| crystal | symmetry | theory | remark | predicted band gap in the presence of spin-orbit coupling [eV] |
|---|---|---|---|---|
| YAlOBr₄ | #82 | ML-hybrid DFT (HSE06) | - | 4.94 |
| Pd₇SnS₂ | #139 | ML-hybrid DFT (HSE06) | - | 0.02 |
| Rb₂MgSnSe₄ | #121 | ML-HSE06+D3 | - | 2.91 |
| Tm₃Ga₄Ni₈Au₃ | #156 | ML-DFT (r2SCAN) | 4f levels left out | 0.00 |
| Y₂Ag₃SbTe₆ | #12 | ML-hybrid DFT (HSE06) | - | 0.75 |
| ordered Ca₂Al₀.₅In₁.₅Zn₅Au | #164 | ML-DFT (r2SCAN) | - | 0.00 |
| K₅LaAs₂ | #194 | ML-hybrid DFT (HSE06) | - | 0.04 |
| Ti₄ScSn₂ | #140 | ML-DFT (r2SCAN) | - | 0.00 |